| Crystal | Symmetry | Theory | Result |
|---|---|---|---|
| Rb9La5Gd3Cr6Br3O33 | P-1, no. 2 | ML-r2SCAN | longitudinal sound speed 3.9 km/s |
| Mg3BeSe4 | Pmn21, no. 31 | ML-r2SCAN+rVV10 shifted to the HSE06 gap | refractive index at 589 nm 2.2 |